Machine-learning estimates, not calculations

rutile GeO2, complex of Li replacing a Ge atom and Zn substituting for Ge
functional: ML-estimated HSE06
remark: shallow levels aren't counted
(-3/-4) level measured from the valence band maximum: 2.38 eV